Machine-learning estimates, not calculations

1. Pd₄S(100) [P4̄2₁c] with a LaMg₃(110) [Fm3̄m] overlayer: surrogate r²SCAN+rVV10 work of separation 3.62 J/m²
2. ZrIr₃(100) [Pm3̄m] with an YMg(100) [Pm3̄m] overlayer: surrogate r²SCAN+rVV10 work of separation 4.77 J/m²
3. Cmmm Ta5B6(010) on Pm-3m TbZn(100): surrogate r²SCAN+rVV10 work of separation 4 J/m²
4. P4/mbm Hf3Si2(110) on Pm-3m HfRu(100): surrogate r²SCAN+rVV10 work of separation 5.49 J/m²